Machine-learned estimates follow: all values approximate what the named method would give, and none is a calculation or measurement. Some random noise has been added.

ML-estimated DFT-HSE06 puts the pair binding energy (> 0 is attractive) for neutral defects for Y incorporated on the La sublattice adjacent to a vacant La site in hexagonal La2O3 (P-3m1, trigonal) at 0.02 eV.
Result for interstitial Cl next to interstitial Zn in α-Al2O3 (R-3c), ML-estimated DFT-HSE06 level, binding energy (neutral defects, positive = bound): 5.8 eV.
Here the E_b (neutral defects, positive if bound) for an Al interstitial next to a Pd interstitial (Al_i–Pd_i) in rutile germanium dioxide (P42/mnm) is given by ML-estimated DFT-HSE06 as 0.73 eV.
Evaluating the binding energy for neutral defects (energy cost of separating the pair) for a substitutional Re impurity at the Sc site next to a substitutional Ca impurity at the Sc site in C-type scandium(III) oxide with ML-estimated DFT-HSE06 gives about 1.5 eV.
ML-estimated DFT-HSE06 puts the binding energy (neutral pair from neutral constituents, isolated defects minus complex) for a C<sub>N</sub>-S<sub>i</sub> pair in 2H-AlN at 1.88 eV.
If you need the E<sub>b</sub> (positive = bound) for neutral pair from neutral constituents for the Zr<sub>i</sub>–Pt<sub>i</sub> center in tetragonal stannous oxide, ML-estimated DFT-HSE06 gives 1.9 eV.
For the binding energy for neutral defects (energy released on pairing) for a vanadium interstitial next to a chromium interstitial in hexagonal BN, the ML-estimated DFT-HSE06 value is about 2.17 eV.
For reference, the ML-estimated DFT-HSE06 pair binding energy (positive if bound) for neutral pair from neutral constituents for hafnium substituting for aluminum adjacent to sulfur at an interstitial site in rhombohedral perovskite LaAlO3 is 4.3 eV.
Modelling the Hf interstitial neighboring the S interstitial (Hf(i)–S(i)) in θ-Al2O3 with ML-estimated DFT-HSE06, one finds that the binding energy (positive if they attract) (between neutral defects) is 5.8 eV.
Our ML-estimated DFT-HSE06 estimate of the Eb for neutral pair from neutral constituents (positive means attraction) for the (O(i)–Co(In)) defect complex in CuAu-I ordered In0.5Ga0.5As (P-4m2, No. 115, ordered alloy) is about 0.35 eV.
